Output of a DFT surrogate for known or invented materials (not simulated directly):

formula, space group, functional, modulus of rigidity (G) [GPa]
triclinic Ba₂Sb₂S₅, P1̄, ML-r2SCAN+rVV10, 14.4
monoclinic Nb₃W₄Mo₄, C2/m, ML-DFT-r2SCAN, 113
monoclinic NaSi₂N₃, Cc, ML-DFT-r2SCAN, 123
orthorhombic Y₂Cu₃Si, Pmm2, ML-DFT-r2SCAN, 35.5